Predictions of a model fitted to DFT for materials that may not exist (not first-principles results).

[ML-r2SCAN] orthorhombic Cu₄O [Imma, #74], (101) facet: work function = 5.02 eV
[ML-r2SCAN] orthorhombic Pd₅Al₂ [Pnma, #62], (100) facet: work function = 4.49 eV